Estimates for ideal, clean interfaces

{"compound": "PbBr2 (001) with a CaMg2Sb2 (0001) overlayer", "method": "ML-estimated r2SCAN+rVV10", "work of separation (WoS) [J/m²]": 0.7}
{"compound": "LaOCl (001) with a ZnAl2Te4 (100) overlayer", "method": "ML-estimated r2SCAN+rVV10", "work of separation (WoS) [J/m²]": 0.2}